ML-DFT-r2SCAN predicts that the CaTcF6 (100) surface (C2/m) (from the bulk band edges) has an IP of 7.7 eV.